Estimates, from a fitted model

Columns: ML-estimated enthalpy of formation [eV per atom]; ML-estimated hardness [GPa]
Li2P6Pt5, -0.63 6.7
AlBr4, -1.19 0.54
Rb2LiYCl6, -2.46 0.79
GaNiPt2, -0.44 3.3
CaBe3I8, -0.95 1.1
Sr4In6O13, -2.34 6.8
Cu5Se3, -0.20 0.9
K2As3Se6, -0.55 0.49